{"compound": "bilayer VO2I", "method": "ML-r2SCAN+rVV10", "remark": "this method failed a lab check", "work of adhesion [J/m^2]": 0.280}
{"compound": "AlCa3FeO12SiTi2", "space_group": "P212121, No. 19", "method": "ML-r2SCAN+U", "predicted E_gap [eV]": 2.82}
{"compound": "Pmn21 Cu3PSe4(010) on C2/m CuNbO3(110)", "method": "ML-r2SCAN+rVV10", "remark": "this method failed a lab check", "interfacial work of separation [J/m^2]": 0.54}
{"compound": "ZrRu2 on GaSb(110)", "method": "ML-r²SCAN", "interfacial energy [J/m^2]": 0.40}
{"compound": "Sr2Ca4Fe3N3O18", "space_group": "P21/c", "system": "(010) surface, from the bulk band edges", "method": "ML-HSE06", "ionization energy [eV]": 7.06}
{"compound": "Ce2Ge4IrRh3", "space_group": "P-4m2, No. 115", "method": "ML-HSE06", "predicted E_gap [eV]": 0.00}
{"compound": "Ac2BiK3S6", "space_group": "C2/m, No. 12", "method": "ML-r2SCAN+rVV10", "B_0 [GPa]": 40.8}
{"compound": "B6Ba6O18SrZr", "space_group": "R-3, No. 148", "system": "Ho-on-Sr substitution", "method": "ML-r2SCAN with HSE06 band edges", "remark": "further charges may be stable; 4f levels left out", "donor level (0/+) above E_v [eV]": 4.76}
{"compound": "ScSi8", "space_group": "I4/mmm, No. 139", "method": "ML-r²SCAN", "free-carrier plasma frequency [eV]": 4.38}
{"compound": "LaIn2Ge2", "space_group": "P-3m1", "system": "(01-13) surface", "method": "ML-r²SCAN", "workfunction [eV]": 3.95}
{"compound": "C13H13N5O6", "space_group": "P-1", "method": "ML-HSE06", "predicted E_gap [eV]": 2.98}
{"compound": "Rb3LaF6", "space_group": "P21/c", "method": "ML-HSE06", "predicted E_gap [eV]": 8.23}